Surrogate-model predictions

estimated HSE run on zircon-type ZrSiO4, nearest-neighbor Mo_Si–V_O pair finished: binding energy Eb (Mo_Si (q = 0) + V_O (q = 0) ⇌ (Mo_Si–V_O) (q = 0), positive means attraction) = 1.48 eV
ML-predicted HSE run on beta-silicon nitride, nearest-neighbor V_Si–Fe_i pair finished: binding energy Eb (V_Si (q = -1) + Fe_i (q = +1) ⇌ (V_Si–Fe_i) (q = 0), positive means attraction) = 4.67 eV
estimated HSE run on alpha-alumina, nearest-neighbor Ag_Al–V_O pair finished: binding energy Eb (neutral defects, positive means attraction) = 7.14 eV
ML-estimated HSE run on 4H-silicon carbide, nearest-neighbor Al_C–Pd_Si pair finished: binding energy Eb (Al_C (q = +1) + Pd_Si (q = 0) ⇌ (Al_C–Pd_Si) (q = +1), positive means attraction) = 1.92 eV